Within ML-r2SCAN+rVV10 with HSE06 band edges, ZrGeO4(001) on CaZnF4(001) is found to have a VBM of ZrGeO4 relative to CaZnF4 of 1.58 eV.
Within ML-r²SCAN, a-Mg0.57Ta0.33Si0.1O1.595 (remark: a learned potential made the glass) is found to have a formation energy per atom of -2.95 eV per atom.
Within ML-r2SCAN with HSE06 band edges, Be_B in RbZn2(BO3)Cl2 (#155) (remark: further charges may be stable) is found to have an acceptor ionization energy (1-/0) of 1.96 eV.
NaTi3O8 (C2/m) was studied in ML-HSE, where its predicted energy gap equals 2.18 eV.